Neural-network predictions (not simulated directly)

Within ML-r²SCAN, a single nickel impurity atom in ruthenium (P6_3/mmc, No. 194) is found to have an enthalpy of solution from the pure element of 0.5 eV.

Interstitial Cu in Na3NiH5 (P4/mbm, No. 127) was studied in ML-HSE06 (remark: further charges may be stable), where its (0/-) acceptor level above the valence band equals 3.0 eV.